Surrogate-model predictions

At the ML-predicted HSE06 level, a single Li interstitial and W occupying one Hf site side by side in monoclinic HfO2 (P21/c) shows a defect-pair binding energy for W_Hf(+2) + Li_i(+1) → W_Hf–Li_i(+3) of -0.2 eV.